formula & functional & remark & Young's modulus [GPa] \\
\hline
amorphous boron silicon oxide (B0.58Si0.42O1.71) & ML-r2SCAN+rVV10 & a learned potential made the glass & 35 \\
amorphous aluminum magnesium oxide (Al0.56Mg0.44O1.28) & ML-r2SCAN+rVV10 & a learned potential made the glass & 136 \\
amorphous Ba56Hf44 oxide & ML-r2SCAN+rVV10 & a learned potential made the glass & 60 \\
amorphous Y-Si (27 at.% Si, balance Y, ρ = 2.297 g/cm³) & ML-r2SCAN+rVV10 & a learned potential made the glass & 64 \\
amorphous SiHfON (33.5 at.% Si, 1.8 at.% Hf, 53.1 at.% O and 11.7 at.% N) & ML-r2SCAN+rVV10 & a learned potential made the glass & 95 \\
amorphous Fe43Zr40Ta14Si3 oxide & ML-r2SCAN+rVV10 & a learned potential made the glass & 112 \\
amorphous silicon indium oxide (Si0.6In0.4O1.8) & ML-r2SCAN+rVV10 & a learned potential made the glass & 76 \\
amorphous Ta-B-N-Nb (22 at.% B, 6 at.% N and 5 at.% Nb, balance Ta) & ML-r²SCAN & a learned potential made the glass; the modulus is about 15% above a fully relaxed glass's & 216 \\
amorphous zirconium aluminum hafnium titanium oxide (Zr0.66Al0.18Hf0.1Ti0.06O1.91) & ML-r2SCAN+rVV10 & a learned potential made the glass & 142 \\
amorphous AlLaBSiON (20.7 at.% Al, 9.9 at.% La, 6.9 at.% B, 5.6 at.% Si, 35.9 at.% O and 21.1 at.% N) & ML-r2SCAN+rVV10 & a learned potential made the glass & 113 \\
amorphous zirconium lanthanum oxide (Zr0.82La0.18O1.91) & ML-r2SCAN+rVV10 & a learned potential made the glass & 126 \\
amorphous Si-Ti-Hf-O (cation ratio Si:Ti:Hf = 55:29:16) & ML-r2SCAN+rVV10 & a learned potential made the glass & 77 \\
amorphous WMgON (32.2 at.% W, 1.3 at.% Mg, 3.3 at.% O and 63.1 at.% N) & ML-r2SCAN+rVV10 & a learned potential made the glass & 144 \\
amorphous Zr-doped GeO2 (22 cation % Zr) & ML-r2SCAN+rVV10 & a learned potential made the glass & 59 \\
amorphous Ge-Se-S-Sb (27 at.% Se, 19 at.% S and 9 at.% Sb, balance Ge) & ML-r2SCAN+rVV10 & a learned potential made the glass & 33 \\
amorphous silicon lithium boron oxide (Si0.61Li0.24B0.15O1.565) & ML-r2SCAN+rVV10 & a learned potential made the glass & 59 \\
amorphous SiSrAlON (32.4 at.% Si, 2.6 at.% Sr, 1.5 at.% Al, 51.5 at.% O and 12.1 at.% N) & ML-r2SCAN+rVV10 & a learned potential made the glass & 91 \\
amorphous Ge28As7Sn10S55 & ML-r2SCAN+rVV10 & a learned potential made the glass & 26 \\
amorphous zinc gallium germanium oxide (Zn0.37Ga0.35Ge0.28O1.455) & ML-r2SCAN+rVV10 & a learned potential made the glass & 88 \\
amorphous phosphorus hafnium silicon yttrium oxide (P0.67Hf0.18Si0.1Y0.05O2.31) & ML-r2SCAN+rVV10 & a learned potential made the glass & 62 \\
amorphous Zr45Ti30Hf20Si5 oxide & ML-r2SCAN+rVV10 & a learned potential made the glass & 132 \\
amorphous calcium silicon hafnium oxide (Ca0.57Si0.34Hf0.09O1.43) & ML-r2SCAN+rVV10 & a learned potential made the glass & 78 \\
amorphous lanthanum barium titanium oxide (La0.7Ba0.2Ti0.1O1.45) & ML-r2SCAN+rVV10 & a learned potential made the glass & 66 \\
amorphous Te-S-Ge (23 at.% S and 11 at.% Ge, balance Te) & ML-r2SCAN+rVV10 & a learned potential made the glass & 19 \\
amorphous tantalum barium oxide (Ta0.66Ba0.34O1.99) & ML-r2SCAN+rVV10 & a learned potential made the glass & 62 \\
amorphous Ge-Se-S-Sb (26 at.% Se, 16 at.% S and 13 at.% Sb, balance Ge) & ML-r2SCAN+rVV10 & a learned potential made the glass & 35 \\
amorphous aluminum bismuth zirconium oxide (Al0.47Bi0.35Zr0.18O1.59) & ML-r2SCAN+rVV10 & a learned potential made the glass & 90 \\
amorphous Ni48Si37Mg15 oxide & ML-r2SCAN+rVV10 & a learned potential made the glass & 90 \\
amorphous Si58Mg20P11Na11 oxide & ML-r2SCAN+rVV10 & a learned potential made the glass & 64 \\
amorphous tin zirconium tantalum oxide (Sn0.39Zr0.37Ta0.24O2.12) & ML-r2SCAN+rVV10 & a learned potential made the glass & 121 \\
amorphous Fe75Ti16P9 oxide & ML-r2SCAN+rVV10 & a learned potential made the glass & 93 \\
amorphous Si:H (48 at.% H, ρ = 1.626 g/cm³) & ML-r2SCAN+rVV10 & a learned potential made the glass & 36 \\